Surrogate-model predictions

rhombohedral TiNb3O6(10-11)/rhombohedral SrCN2(01-12) interface | surrogate r²SCAN+rVV10 | separation work: 1.51 J/m²
rock-salt NiO(100)/tetragonal SnF4(001) interface | surrogate r²SCAN+rVV10 | separation work: 0.95 J/m²
P-4m2 AlInAs2(001) [zincblende (100)] on F-43m InAs(110) | surrogate r²SCAN+rVV10 | separation work: 0.65 J/m²
fcc Au(110)/tetragonal Ti2N(110) interface | surrogate r²SCAN+rVV10 | separation work: 4.13 J/m²
cubic NbO(100)/tetragonal CaHCl(001) interface | surrogate r²SCAN+rVV10 (remark: this method failed a lab check: work of separation) | separation work: 0.48 J/m²
monoclinic V2O5(001)/rhombohedral FeBO3(10-14) interface | surrogate r²SCAN+rVV10 | separation work: 0.34 J/m²
D03 Fe3Al(100)/monoclinic CuAl(10-1) interface | surrogate r²SCAN+rVV10 | separation work: 3.59 J/m²
C15 MgCu2(111)/zinc-blende AlSb(111)A interface | surrogate r²SCAN+rVV10 (remark: this method failed a lab check: work of separation) | separation work: 1.81 J/m²